ML-r2SCAN gives Sr2PdCu2 in P23 an atomisation energy per atom of 3.35 eV per atom. ML-r2SCAN predicts that tetragonal FeNi2H4 (iron nickel hydride) in #123 has an atomisation energy per atom of 3.31 eV per atom.